# A fitted model's guesses (not simulated directly)

We ran ML-r2SCAN+rVV10 on Br₂H₁₄N₄O₁₄Pb in P2/c, monoclinic and found that its CB1–CB2 separation is 0.01 eV.
We ran ML-r2SCAN+rVV10 on Br₆HgRb₂Sr in P2₁, monoclinic and found that its CB1–CB2 separation is 1.35 eV.
We ran ML-r2SCAN+rVV10 on C4H14N2O11S2U in C2/c and found that its CB1–CB2 separation is 0.00 eV.
When B₂N₄Sr₃ in Pm3̄m, cubic is calculated with ML-r²SCAN, the CB1–CB2 separation is 0.88 eV.
We ran ML-r²SCAN on O₅OsRb₃ in Cmcm, orthorhombic and found that its CB1–CB2 separation is 0.02 eV.
When F₆FeKZn in Imma, orthorhombic is calculated with ML-r²SCAN, the CB1–CB2 separation is 0.06 eV.
When Ca₂O₇Sb₂ in C2/m, monoclinic is calculated with ML-r²SCAN, the CB1–CB2 separation is 2.69 eV.
When ThTiO4 in Cmmm is calculated with ML-r²SCAN, the CB1–CB2 separation is 0.20 eV.
We ran ML-r2SCAN+rVV10 on CsS₂Sc in P3₁21, trigonal and found that its CB1–CB2 separation is 0.09 eV.
When BiF₃O₃Sr₃ in Pnma, orthorhombic is calculated with ML-r²SCAN, the CB1–CB2 separation is 0.00 eV.
When HgPSe2Te in P-1 is calculated with ML-r2SCAN+rVV10, the CB1–CB2 separation is 0.50 eV.
When O₃SmY in Pnma, orthorhombic is calculated with ML-r²SCAN, the CB1–CB2 separation is 0.08 eV.